Neural-network predictions (not simulated directly)

[ML-DFT-r2SCAN] Sc4Al2As9N21 (Pm) (remark: without LO-TO splitting): top optical phonon = 1028 cm-1
[ML-r²SCAN with HSE06 band edges] NaTlO2 (#166), N on the O site (N_O) (remark: further charges may be stable): transition level above valence band (0/-1) = 1.6 eV
[ML-DFT-r2SCAN] Tl3Fe electrode on amorphous ZrO2 (remark: a learned potential made the glass; this method failed a lab check): effective work function = 4.0 eV
[ML-HSE06+SOC] In0.5625Al0.4375As/MgSe on InAs(001) (remark: this method failed a lab check): electron barrier from the first layer into the second = 0.7 eV
[ML-r²SCAN+rVV10] Zn3Ga2Se6 (P3m1): shear modulus = 23 GPa
[ML-DFT-r2SCAN] LaC2 on Si(001), with segregated F: interface energy = -0.8 J/m²
[ML-r²SCAN+rVV10 with HSE06 band edges] R-3m Ba3Nb2O8(01-12) with a Fm-3m LiF(100) overlayer: valence offset (film less substrate) = -2.4 eV
[ML-DFT-r2SCAN] amorphous Sc14Ge7Si79 (remark: a learned potential made the glass; the modulus is about 15% above a fully relaxed glass's): Young's modulus = 96 GPa
[ML-r²SCAN with HSE06 band edges] AlN (P63mc), Zn on Al's site, in the growth that favours it most (remark: further charges may be stable): formation energy with Fermi level in mid gap = 1.1 eV
[ML-DFT-r2SCAN] β-Ga2O3(001) with a TaC overlayer: interface energy = 0.8 J/m²
[ML-DFT-r2SCAN] BaCa2Nb3Cr3O15 (#4): energy of formation = -3.0 eV/atom
[ML-r²SCAN+rVV10] Zn2Sn(0001) surface (#194): work function = 4.3 eV